Estimates from a network trained on simulations (not first-principles results):

tetragonal Co2H7C8N (P-4) by ML-r2SCAN+rVV10 → hole mass 7.5 m_e